At the ML-r²SCAN level, Hf$_3$Zr$_{12}$Al$_4$Ga$_2$C$_{14}$ (R3m) shows a visible light transmittance of a 10 nm film of 29 %.
According to ML-r²SCAN, YRhPt$_6$ (P4/mmm) has a visible light transmittance of a 10 nm film of 17 %.
At the ML-r²SCAN level, La$_6$Mg$_9$Al$_2$GaCo$_6$ (P31m) shows a visible light transmittance of a 10 nm film of 24 %.
According to ML-r²SCAN, Pb$_{15}$RhTe$_{24}$ (P1) has a visible light transmittance of a 10 nm film of 21 %.